ML estimates for known or invented materials (not calculations)

P63/mmc Ru(10-10) on Fm-3m ThSe(100) / ML-r²SCAN+rVV10 (remark: this method failed a lab check) / ideal work of separation: 3.3 J m-2
SeO2(100) deposited on t-HfO2(100) / ML-r²SCAN+rVV10 (remark: this method failed a lab check) / ideal work of separation: 0.5 J m-2
Pbcn FeAl3Si2(001) on Amm2 BaTiO3(100) / ML-r²SCAN+rVV10 (remark: this method failed a lab check) / ideal work of separation: 2.5 J m-2
Ta(110) deposited on Sr4As2O(101) / ML-r²SCAN+rVV10 (remark: this method failed a lab check) / ideal work of separation: 1.5 J m-2
YNiBi(110) deposited on Ag2O(100) / ML-r²SCAN+rVV10 (remark: this method failed a lab check) / ideal work of separation: 3.0 J m-2
Pnma Ca2GeO4(010) on Pmc21 InGaN2(010) [wurtzite (10-10)] / ML-r²SCAN+rVV10 (remark: this method failed a lab check) / ideal work of separation: 1.5 J m-2
PtCoO2(01-12) deposited on NaInS2(10-14) / ML-r²SCAN+rVV10 (remark: this method failed a lab check) / ideal work of separation: 0.9 J m-2
Sn(110) deposited on SiC(110) [F-43m] / ML-r²SCAN+rVV10 (remark: this method failed a lab check) / ideal work of separation: 2.0 J m-2
BiOI(001) deposited on SrTe(100) / ML-r²SCAN+rVV10 (remark: this method failed a lab check) / ideal work of separation: 0.3 J m-2
ZnO(11-20) deposited on ZnGeP2(110) / ML-r²SCAN+rVV10 (remark: this method failed a lab check) / ideal work of separation: 1.1 J m-2
P6/mmm TaB2(0001) on R-3m GaGeTe(0001) / ML-r²SCAN+rVV10 (remark: this method failed a lab check) / ideal work of separation: 1.4 J m-2
LiCl(100) deposited on monoclinic Ga2O3(100) / ML-r²SCAN+rVV10 (remark: this method failed a lab check) / ideal work of separation: 0.4 J m-2
HfC(100) deposited on Mg2NF(001) / ML-r²SCAN+rVV10 (remark: this method failed a lab check) / ideal work of separation: 1.4 J m-2
R-3m Ba2PCl(10-14) on Fm-3m Ir(100), fit 3 / ML-r²SCAN+rVV10 (remark: this method failed a lab check) / ideal work of separation: 2.4 J m-2
I4/mcm Nb5Si3(110) on C2/m Sb2AsS2(20-1) / ML-r²SCAN+rVV10 (remark: this method failed a lab check) / ideal work of separation: 2.7 J m-2
BaF2(111) deposited on PrHg(110), coincidence cell 3 / ML-r²SCAN+rVV10 (remark: this method failed a lab check) / ideal work of separation: 0.9 J m-2
PrOBr(001) deposited on Mg2Sn(111) / ML-r²SCAN+rVV10 (remark: this method failed a lab check) / ideal work of separation: 0.3 J m-2
F-43m ZnSe(100) on Cc Ga2Se3(010) / ML-r²SCAN+rVV10 (remark: this method failed a lab check) / ideal work of separation: 1.0 J m-2
Im-3m W(110) on Pnma SrCaGe(100) / ML-r²SCAN+rVV10 (remark: this method failed a lab check) / ideal work of separation: 1.6 J m-2
Fm-3m Cu(100) on R3m InSe(0001) / ML-r²SCAN+rVV10 (remark: this method failed a lab check) / ideal work of separation: 0.8 J m-2
NbC(100) deposited on Hf3Al3C5(0001), coincidence cell 2 / ML-r²SCAN+rVV10 (remark: this method failed a lab check) / ideal work of separation: 2.6 J m-2
Sn(100) deposited on In2Si2O7(110) / ML-r²SCAN+rVV10 (remark: this method failed a lab check) / ideal work of separation: 0.7 J m-2
t-ZrO2(001) deposited on ScAs(100) / ML-r²SCAN+rVV10 (remark: this method failed a lab check) / ideal work of separation: 1.2 J m-2
ScRh3(100) deposited on TaN(10-10) [P-6m2] / ML-r²SCAN+rVV10 (remark: this method failed a lab check) / ideal work of separation: 3.3 J m-2
PtAl(111) deposited on Ag2ZnSiS4(010) / ML-r²SCAN+rVV10 (remark: this method failed a lab check) / ideal work of separation: 1.4 J m-2
KrF2(112) deposited on Cu3TaTe4(100) / ML-r²SCAN+rVV10 (remark: this method failed a lab check) / ideal work of separation: 0.9 J m-2
Pm-3m LaZn(110) on Pnma TiB(001) / ML-r²SCAN+rVV10 (remark: this method failed a lab check) / ideal work of separation: 2.9 J m-2
P4/mmm Sr2Nb5O9(001) on Fm-3m PbSe(100) / ML-r²SCAN+rVV10 (remark: this method failed a lab check) / ideal work of separation: 1.0 J m-2
RbGeI3(100) deposited on MgGeAs2(100) / ML-r²SCAN+rVV10 (remark: this method failed a lab check) / ideal work of separation: 0.7 J m-2
HoN(100) deposited on RbAgO(101) / ML-r²SCAN+rVV10 (remark: this method failed a lab check) / ideal work of separation: 0.6 J m-2
P4132 Ta3Al2C(100) on Pbcn W2C(010) / ML-r²SCAN+rVV10 (remark: this method failed a lab check) / ideal work of separation: 5.5 J m-2
CaI2(0001) deposited on CuPN2(100) / ML-r²SCAN+rVV10 (remark: this method failed a lab check) / ideal work of separation: 0.3 J m-2